## double perovskite Ba2InSbO6, (110) facet, from the bulk band edges
ML-r2SCAN meta-GGA results
valence band maximum below the vacuum level: 6.65 eV

## tetragonal neodymium oxyselenide [I4/mmm], (001) facet, from the bulk band edges
ML-r2SCAN meta-GGA results
remark: 4f levels left out
valence band maximum below the vacuum level: 6.42 eV

## monoclinic Sr2BN2Br [P21/m], (001) facet, from the bulk band edges
ML-HSE06 hybrid DFT results
valence band maximum below the vacuum level: 5.05 eV

## SrCa7Al2S4F14 [I4/mcm], (100) surface, from the bulk band edges
ML-r2SCAN meta-GGA results
valence band maximum below the vacuum level: 4.79 eV

## monoclinic Na2ZnB6O11 [C2/c], (20-1) facet, from the bulk band edges
ML-r2SCAN meta-GGA results
valence band maximum below the vacuum level: 7.30 eV

## orthorhombic bismuth(III) arsenate [Cmcm], (010) facet, from the bulk band edges
ML-HSE06 hybrid DFT results
valence band maximum below the vacuum level: 8.63 eV

## triclinic CuSc2O4 [P-1], (01-3) facet, from the bulk band edges
ML-r2SCAN meta-GGA results
valence band maximum below the vacuum level: 5.60 eV

## Ca2Pd(HfO4)2 [I4/mmm], (211) surface, from the bulk band edges
ML-HSE06 hybrid DFT results
valence band maximum below the vacuum level: 6.79 eV

## monoclinic GaAlCrF6 [C2], (100) facet, from the bulk band edges
ML-HSE06 hybrid DFT results
valence band maximum below the vacuum level: 5.99 eV

## monoclinic Al9O(TeO6)4(OH) [Cm], (51-2) facet, from the bulk band edges
ML-r2SCAN meta-GGA results
valence band maximum below the vacuum level: 7.89 eV

## TlCeP2S7 [P21/c], (10-1) surface, from the bulk band edges
ML-HSE06 hybrid DFT results
valence band maximum below the vacuum level: 6.38 eV

## rhombohedral KTmS2 [R-3m], (0001) facet, from the bulk band edges
ML-HSE06 hybrid DFT results
remark: 4f levels left out
valence band maximum below the vacuum level: 2.24 eV